Machine-learning estimates, not calculations

ML-predicted HSE06 gives the complex formed by a vanadium interstitial and titanium replacing zirconium in monoclinic zirconia a binding energy (isolated defects minus complex) for Ti_Zr[0] + vanadium_i[2+] → (Ti_Zr–vanadium_i)[2+] of 0.39 eV.
ML-HSE06 predicts that the copper-fluorine pair (Cu_i–F_O) in α-quartz silica (P3_221, trigonal) has a binding energy (isolated defects minus complex) for F_O[1−] + Cu_i[1+] → (F_O–Cu_i)[0] of 2.59 eV.